Estimates for ideal, clean interfaces

According to estimated r2SCAN+rVV10, trigonal Er$_2$O$_2$Se (01$\bar{1}$1)/cubic BeSe (110) has an interfacial work of separation of 0.77 J m⁻².